Rough figures, taken from calculations and perturbed at random

| Compound | Symmetry | Case | Theory | Remark | Result |
|---|---|---|---|---|---|
| MgO | - | Sc–H complex (Sc_Mg–H_i) | approximate HSE | - | E_bind for neutral pair from neutral constituents (> 0 is attractive) 3.6 eV |
| cubic ZnS | - | vacancy–vacancy complex (V_S–V_S) | approximate HSE | - | E_bind for (V_S–V_S)× formed from V_S× + V_S× (> 0 is attractive) 0.13 eV |
| ZrHfO4 | Pc | Al–Al complex (Al_Hf–Al_Zr), ordered arrangement of the alloy atoms | approximate HSE | the host may rearrange around Al_Hf–Al_Zr(0); the host may rearrange around Al_Hf(+1); the host may rearrange around Al_Zr(+1) | E_bind for Fermi level at the host's own trapped hole's level (> 0 is attractive) 0.79 eV |
| baddeleyite (ZrO2) | - | Nb–Si complex (Nb_Zr–Si_Zr) | approximate HSE | some electrons of Nb_Zr–Si_Zr(-2) may be the host's own | E_bind for (Nb_Zr–Si_Zr)′′ formed from Nb_Zr′ + Si_Zr′ (> 0 is attractive) -0.17 eV |
| GaN | - | O–Zn complex (O_N–Zn_Ga) | approximate HSE | - | E_bind for neutral pair from neutral constituents (> 0 is attractive) 4.23 eV |
| θ-Al2O3 | - | Mg–Si complex (Mg_Al–Si_Al) | approximate HSE | - | E_bind for Fermi energy at mid-gap (> 0 is attractive) 0.4 eV |
| 2H-MoS2 | P6_3/mmc | vacancy–vacancy complex (V_Mo–V_Mo) | approximate HSE | v_Mo–v_Mo can rearrange into a lower defect | E_bind for (V_Mo–V_Mo)′′ formed from V_Mo′ + V_Mo′ (> 0 is attractive) 2.35 eV |
| monoclinic HfO2 | P21/c | Ta on Hf's site next to interstitial N | approximate HSE | Ta_Hf–N_i can rearrange into a lower defect; N_i(-3) can rearrange into a lower defect; the host may rearrange around N_i(-3); N_i can rearrange into a lower defect | E_bind for Fermi energy at the conduction band edge (> 0 is attractive) -0.14 eV |
| GaAs | - | In–O complex (In_Ga–O_As) | approximate HSE | - | E_bind for Fermi energy at mid-gap (> 0 is attractive) 0.27 eV |
| hexagonal BN | - | C–Mg complex (C_N–Mg_B) | approximate HSE | - | E_bind for neutral pair from neutral constituents (> 0 is attractive) 1.21 eV |
| 4H-SiC | - | S–C complex (S_C–C_i) | approximate HSE | S_C–C_i(0) has rearranged away from the named sites | E_bind for neutral pair from neutral constituents (> 0 is attractive) 3.07 eV |
| beta-Si3N4 | P63/m | P on Si's site next to interstitial O | approximate HSE | - | E_bind for Fermi energy at the valence band edge (> 0 is attractive) -0.11 eV |
| antiferrodistortive TiSrO3 | - | La–vacancy complex (La_Sr–V_O) | approximate HSE | sensitive to the host's soft mode; the perfect host can distort, which the reference lacks | E_bind for Fermi energy at the conduction band edge (> 0 is attractive) -0.23 eV |
| cuprite (Cu2O) | - | Na–vacancy complex (Na_Cu–V_Cu) | approximate HSE | - | E_bind for Fermi energy at the conduction band edge (> 0 is attractive) 1.15 eV |
| zircon-type ZrSiO4 | - | vacancy–vacancy complex (V_O–V_Zr) | approximate HSE | - | E_bind for (V_O–V_Zr)× formed from V_O•• + V_Zr′′ (> 0 is attractive) 2.99 eV |
| HfSiO4 | I4_1/amd | Ti–H complex (Ti_Hf–H_i) | approximate HSE | - | E_bind for Fermi energy at mid-gap (> 0 is attractive) 0.51 eV |
| bixbyite Y2O3 | - | Si–Si complex (Si_Y–Si_Y) | approximate HSE | the host may rearrange around Si_Y–Si_Y(0) | E_bind for (Si_Y–Si_Y)× formed from Si_Y′ + Si_Y• (> 0 is attractive) 1.14 eV |
| InP | - | Be–N complex (Be_In–N_P) | approximate HSE | - | E_bind for neutral pair from neutral constituents (> 0 is attractive) -0.36 eV |
| bixbyite In2O3 | Ia-3 | Ge on In's site next to interstitial H | approximate HSE | - | E_bind for (Ge_In–H_i)•• formed from Ge_In• + H_i• (> 0 is attractive) 0.44 eV |
| Ge | - | In–N complex (In_Ge–N_Ge) | approximate HSE | - | E_bind for neutral pair from neutral constituents (> 0 is attractive) 1.88 eV |
| hexagonal La2O3 | P-3m1 | Ge–Y complex (Ge_La–Y_La) | approximate HSE | - | E_bind for Fermi level at the host's own trapped hole's level (> 0 is attractive) 0.04 eV |
| zinc-blende SiGe | - | P–Sb complex (P_Si–Sb_Si), ordered arrangement of the alloy atoms | approximate HSE | P_Si(+1) can rearrange into a lower defect | E_bind for neutral pair from neutral constituents (> 0 is attractive) 0.01 eV |
| 2H-WSe2 | P6_3/mmc | Mo–N complex (Mo_W–N_Se) | approximate HSE | - | E_bind for neutral pair from neutral constituents (> 0 is attractive) -0.01 eV |
| alpha-quartz SiO2 | P3221 | C on Si's site next to Zr on Si's site | approximate HSE | - | E_bind for (C_Si–Zr_Si)• formed from C_Si• + Zr_Si× (> 0 is attractive) 0.75 eV |
| rhombohedral LaAlO3 | R-3c | Hf on Al's site next to Hf on Al's site | approximate HSE | the host may rearrange around Hf_Al–Hf_Al(0) | E_bind for (Hf_Al–Hf_Al)× formed from Hf_Al• + Hf_Al• + 2 e⁻ (> 0 is attractive) 0.56 eV |
| diamond cubic Si | Fd-3m | Sb on Si's site next to Zn on Si's site | approximate HSE | - | E_bind for (Sb_Si–Zn_Si)× formed from Sb_Si• + Zn_Si′ (> 0 is attractive) 0.82 eV |
| wurtzite ZnO | P63mc | Ag on Zn's site next to Sn on Zn's site | approximate HSE | - | E_bind for (Ag_Zn–Sn_Zn)• formed from Ag_Zn′ + Sn_Zn•• (> 0 is attractive) 1.23 eV |
| ZnGaInO4 | P2/m | Sn–vacancy complex (Sn_Ga–V_In), ordered arrangement of the alloy atoms | approximate HSE | Sn_Ga–v_In(0) can rearrange into a lower defect; Sn_Ga–v_In can rearrange into a lower defect; the host may rearrange around v_In(0) | E_bind for neutral pair from neutral constituents (> 0 is attractive) 2.07 eV |
| rutile TiO2 | P4_2/mnm | Al–F complex (Al_Ti–F_O) | approximate HSE | sensitive to the host's soft mode | E_bind for (Al_Ti–F_O)× formed from Al_Ti′ + F_O• (> 0 is attractive) -0.05 eV |